Estimates only: a machine-learned model predicted what each named method would give, and no value below is a calculation or measurement. Some random noise has been added.

Surrogate HSE06 predicts the binding energy (positive if they attract) (between neutral defects) for Zr<sub>i</sub>-Te<sub>O</sub> in cubic scandium(III) oxide (Ia-3) to be 0.98 eV.
With the surrogate HSE06 functional, the binding energy (positive if they attract) (between neutral defects) for Mo-site Nb neighboring Mo-site Cu (Nb(Mo)–Cu(Mo)) in molybdenite (molybdenum(IV) sulfide) (P6₃/mmc) works out to about 0.7 eV.
Surrogate HSE06 E_b for neutral pair from neutral constituents (> 0 is attractive) for a vacancy–gold defect pair (V_{O}–Au_{Zr}) in baddeleyite (ZrO2): 5.8 eV.
In this work, the binding energy of the complex (neutral defects, > 0 is attractive) for a vacancy–S defect pair (V_O–S_i) in cuprite (Cu2O) at the surrogate HSE06 level is 3.3 eV.
In the surrogate HSE06 description of the Bi_O–P_O complex in C-type scandia, the binding energy (positive if they attract) (between neutral defects) is 0.8 eV.
The surrogate HSE06 data give the binding energy (energy released when two neutral defects form a neutral pair) for an added Mn atom on top of the layer and an extra S atom on the monolayer on neighbouring sites in 1L-WS₂ as about 3.6 eV.
The surrogate HSE06 value of the binding energy for neutral defects (positive if bound) for a complex of a Co interstitial defect and Ca on a lattice site (Co(i)–Ca(C)) in cubic C (carbon) (#227) is about 7.4 eV.
System: the Sc_i–Sb_Ti center in rutile (TiO2); functional: surrogate HSE06; E_bind (energy cost of separating the pair) for neutral pair from neutral constituents: -0.2 eV.
For the complex binding energy for neutral defects (positive means attraction) for a Ta-for-Zn substitution adjacent to a Pt-for-Zn substitution in ZnSe, the surrogate HSE06 value is 2.4 eV.
